Values estimated by a neural network:

ML-r²SCAN+rVV10 predicts that the RhSi(001) (FeSi type)–Nb(110) interface (remark: this method failed a lab check) has an ideal work of separation of 4.1 J/m2.